PtN2O7 (Pc) by ML-hybrid DFT (HSE06) => estimated minimum direct band gap 3.32 eV
Mo12FeZr4SbO48 (P3) by ML-hybrid DFT (HSE06) => estimated minimum direct band gap 3.87 eV
ZnIn2SiN4 (I-4) by ML-DFT (r2SCAN) => estimated minimum direct band gap 1.45 eV
magnesium cadmium phosphide (MgCd2P2) (Pmmm) by ML-hybrid DFT (HSE06) => estimated minimum direct band gap 1.08 eV
K6Ta3Nb3O24Al4 (Imm2) by ML-hybrid DFT (HSE06) => estimated minimum direct band gap 4.10 eV
Na2Al3Ga2Ag3Ge5S20 (P1) by ML-hybrid DFT (HSE06) => estimated minimum direct band gap 3.31 eV
sodium calcium lanthanum hydride (NaCaLaH6) (P3) by ML-hybrid DFT (HSE06) => estimated minimum direct band gap 4.36 eV
rubidium thallium bismuth fluoride (Rb2TlBiF6) (R3) by ML-hybrid DFT (HSE06) => estimated minimum direct band gap 5.19 eV
Pa3CsSN4O (P2) by ML-r2SCAN+rVV10 => estimated minimum direct band gap 1.83 eV
SrPbYTaO6 (P42/n) by ML-PBE0 => estimated minimum direct band gap 4.79 eV
Cd6SiS6O26 (C2) by ML-hybrid DFT (HSE06) => estimated minimum direct band gap 5.27 eV
Ba5Ag2Sb4 (Amm2) by ML-DFT (r2SCAN) => estimated minimum direct band gap 0.73 eV